Task: estimate the ML-r2SCAN result for Ce3Hf3Mg3Ni3Ir8 [I4/mmm].
Answer: plasma frequency 2.43 eV

Q: What does ML-r2SCAN give for Sr2Pt4BiAs3 [P-4m2]?
A: The plasma frequency is 3.98 eV.

Q: What does ML-r2SCAN give for Y5PdS4 [P-31m]?
A: The plasma frequency is 2.82 eV.

Task: estimate the ML-r2SCAN result for MnNi14Al [Amm2].
Answer: plasma frequency 4.80 eV

Task: estimate the ML-r2SCAN result for Rh5Ag3 [Cmmm].
Answer: plasma frequency 4.91 eV

Task: estimate the ML-r2SCAN result for MgCo7 [Fm-3m].
Answer: plasma frequency 6.09 eV

Task: estimate the ML-r2SCAN result for Y2Pt2In3 [C2/m].
Answer: plasma frequency 4.05 eV

Task: estimate the ML-r2SCAN result for CsCu3Ag3S4 [I4/mmm].
Answer: plasma frequency 2.12 eV

Q: What does ML-r2SCAN give for Hf3Fe2Pt2As4 [R-3m]?
A: The plasma frequency is 1.78 eV.

Task: estimate the ML-r2SCAN result for HfCo9Ge [I4/mmm].
Answer: plasma frequency 3.36 eV

Task: estimate the ML-r2SCAN result for LaRu2P [Cmcm].
Answer: plasma frequency 2.87 eV

Task: estimate the ML-r2SCAN result for TiNi6Zn [P4/mmm].
Answer: plasma frequency 3.54 eV

Q: What does ML-r2SCAN give for Y2RuGa8 [P4/mmm]?
A: The plasma frequency is 4.83 eV.

Q: What does ML-r2SCAN give for Hf8Th2Mn2InAuC2 [P4/nmm]?
A: The plasma frequency is 2.26 eV.

Q: What does ML-r²SCAN+rVV10 give for Ba4Ca4GaCuIr [Cmmm]?
A: The plasma frequency is 2.08 eV.

Task: estimate the ML-r2SCAN result for ScNbAl3Zn2C3 [Cmcm].
Answer: plasma frequency 3.65 eV

Q: What does ML-r2SCAN give for Ni5Pt6 [R-3m]?
A: The plasma frequency is 5.54 eV.

Task: estimate the ML-r2SCAN result for Hf5NbRu4 [P4/mmm].
Answer: plasma frequency 4.05 eV

Q: What does ML-r2SCAN give for Nb3Fe8Pt [R3m]?
A: The plasma frequency is 2.46 eV.

Q: What does ML-r2SCAN give for La2Ni4In5 [Fmmm]?
A: The plasma frequency is 3.16 eV.

Task: estimate the ML-r2SCAN result for BaIn4Sn3 [Pmc21].
Answer: plasma frequency 3.57 eV

Q: What does ML-r2SCAN give for Si2Ni9Pt2Rh3 [P42/mmc]?
A: The plasma frequency is 3.91 eV.

Task: estimate the ML-r2SCAN result for La6Sc6Cu4Sn6Ge [P4mm].
Answer: plasma frequency 1.74 eV

Task: estimate the ML-r2SCAN result for Dy2Ru3Ge5 [Ibam].
Answer: plasma frequency 1.40 eV